To the reader: each result here is what a machine-learned model estimates the named functional would give, not a calculation or measurement. Some random noise has been added.

For one Zn atom in place of a host Si atom at the interface between Au (fcc) and Si(111) (remark: an idealized interface), the ML-r2SCAN interface segregation energy (referenced to the dopant inside the semiconductor, negative if the best interface site attracts it) is about -1.2 eV.
As for Be substituting for Ge at the buried interface of ZrSi2-covered Ge(111) (remark: an idealized interface), the best-site segregation energy with ML-r2SCAN comes out at about -1.1 eV.
When one vanadium atom in an interstitial position where BaSi6 (relaxed from COD 8103027) meets Si(001) (remark: an idealized interface) is treated with ML-r2SCAN, the energy of segregation (dopant at the optimal interface site minus dopant in the semiconductor) is about -1.40 eV.
The ML-r2SCAN value of the segregation energy per dopant atom for Mg substituting for Ge placed at the amorphous Lu0.8Nb0.2O1.7-on-Ge(001) interface (remark: an idealized interface; a learned potential made the glass) is -2.2 eV.
The ML-r2SCAN value of the segregation energy (negative when the best interface site is more stable than a site inside the semiconductor) for one Co atom in an interstitial position at the junction of ScPd3 and Ge(111) (remark: an idealized interface) is -1.72 eV.
Within ML-r2SCAN, the segregation energy (dopant energy at the best interface site minus that inside the semiconductor) for one Mo atom in an interstitial position at the boundary between Si(111) and a film of TiGe2 (C54) (remark: an idealized interface) comes to -1.14 eV.
Within the ML-r2SCAN approximation, the segregation energy for the amorphous SiO2/SiGe3(001) heterointerface hosting S occupying one Si site (remark: an idealized interface; a learned potential made the glass) takes the value -1.6 eV.
The interfacial segregation energy (energy at the preferred interface site, taking the semiconductor interior as zero) for Se on the Si sublattice at the buried interface of amorphous Lu0.8Ti0.2O1.6-covered Si(001) (remark: an idealized interface; a learned potential made the glass), according to ML-r2SCAN, is -1.32 eV.
The ML-r2SCAN data give the segregation energy per atom (most stable interface position minus a position inside the semiconductor) for S occupying one Si site at the interface of Ir2Si (Co2Si type) on Si(111) (remark: an idealized interface) as about -2.2 eV.
For the interface segregation energy (referenced to the dopant inside the semiconductor, negative if the best interface site attracts it) for C substituting for Si at the Sb/Si(001) interface (remark: an idealized interface), the ML-r2SCAN value is 0.0 eV.
According to ML-r2SCAN, the dopant segregation energy (best interface site relative to the semiconductor interior, negative if the interface is preferred) for one Au atom in an interstitial position at the interface of Si(111) with an overlayer of NiGa (remark: an idealized interface) equals -2.22 eV.
The entry for the Cr interstitial at the interface that Si(111) forms with Nb6C5 (relaxed from COD 1536531) (remark: an idealized interface) records the ML-r2SCAN dopant segregation energy as about -2.4 eV.
For Te on a host lattice site at the interface between Ga and Si(001) (remark: an idealized interface), ML-r2SCAN gives the interfacial dopant segregation energy as -2.39 eV.
This section concerns an interface between Zn and Si(001) containing the C interstitial (remark: an idealized interface), whose segregation energy (energy change on moving the dopant from inside the semiconductor to its most stable interface site) in ML-r2SCAN is -1.8 eV.
Here the minimum segregation energy (interface minus semiconductor interior, at the most favourable site) for an extra Sc atom between lattice sites located at the Si(111)/Zn boundary (remark: an idealized interface) is given by ML-r2SCAN as -2.67 eV.
